Estimates, from a fitted model

For each compound: ML-estimated Debye temperature Θ_D [K]; ML-estimated compression modulus [GPa]; ML-estimated hardness [GPa]; ML-estimated thermal conductivity [W/(cm K)]
Y0.72Er0.28PS4 is 280 43 2.44 0.0167
Ga2 K1 Pt1 is 190 45 2.76 0.220
Ba2 Bi2 O7 is 330 110 6.2 0.0196
Al$_{0.61}$Ni$_{0.184}$Cu$_{0.276}$Co$_{0.93}$ is 460 170 4.92 0.367
Cr0.36Te0.64 is 200 39 2.27 0.0328
Bi2 Ca2 S1 Sr2 is 220 40 1.88 0.0094
B6 Ni2 P1 Sb1 is 580 170 13.8 0.266
Sb$_{0.04}$S$_{0.96}$ is 180 10 0.71 0.0149
Li1 P1 Se2 is 230 27 1.59 0.0205
Er1 Nb1 Sc1 is 230 72 1.49 0.138
Cd5 La1 Rh1 (space group P4/mmm, #123) is 220 71 2.44 0.289
LaAl$_{0.42}$Ni$_{4.58}$ is 370 130 5.6 0.199
Al2 Ce3 Mn3 Si1 is 270 65 5.2 0.0231
Al1 Pd5 Sn1 is 310 160 4.19 0.369
Ni$_{2}$Si$_{0.85}$In$_{0.15}$ is 410 190 8.0 0.202
HfZr3N4 is 510 230 18.5 0.64